Estimates for ideal, clean interfaces

{"formula": "rhombohedral NaTmS2(0001)/hexagonal CdSe(11-20) interface", "xc": "surrogate r²SCAN+rVV10", "interfacial work of separation [J/m2]": 0.39}
{"formula": "Fm-3m ZrB12(100) on Fm-3m Ca(100)", "xc": "surrogate r²SCAN+rVV10", "interfacial work of separation [J/m2]": 2.57}
{"formula": "hexagonal TaSi2(0001)/face-centered cubic Au(110) interface", "xc": "surrogate r²SCAN+rVV10", "interfacial work of separation [J/m2]": 3.02}
{"formula": "Fm-3m Pb(100) on P4/mbm Nb3B2(111)", "xc": "surrogate r²SCAN+rVV10", "interfacial work of separation [J/m2]": 2.34}
{"formula": "cubic PdCu3(100)/cubic PbSe(110) interface", "xc": "surrogate r²SCAN+rVV10", "remark": "this method failed a lab check: work of separation", "interfacial work of separation [J/m2]": 1.54}
{"formula": "P-3m1 PtTe2(0001) on P-3m1 PdTe2(0001)", "xc": "surrogate r²SCAN+rVV10", "interfacial work of separation [J/m2]": 0.68}
{"formula": "rhombohedral perovskite LaCuO3(01-12)/orthorhombic Sb2S3(100) interface", "xc": "surrogate r²SCAN+rVV10", "remark": "this method failed a lab check: work of separation", "interfacial work of separation [J/m2]": 0.76}
{"formula": "Im-3m Li(111) on I4/mmm WSi2(001)", "xc": "surrogate r²SCAN+rVV10", "interfacial work of separation [J/m2]": 2.31}
{"formula": "cubic LaCd(110)/antifluorite Rh2P(111) interface", "xc": "surrogate r²SCAN+rVV10", "interfacial work of separation [J/m2]": 2.79}
{"formula": "cubic ZrB12(100)/rhombohedral Ti5Al2C3(0001) interface", "xc": "surrogate r²SCAN+rVV10", "interfacial work of separation [J/m2]": 5.05}
{"formula": "hexagonal TiSe(10-10)/monoclinic TaSb2(20-1) interface", "xc": "surrogate r²SCAN+rVV10", "interfacial work of separation [J/m2]": 0.7}
{"formula": "β-Li3Sb(100)/tetragonal K2MgH4(001) interface", "xc": "surrogate r²SCAN+rVV10", "interfacial work of separation [J/m2]": 0.45}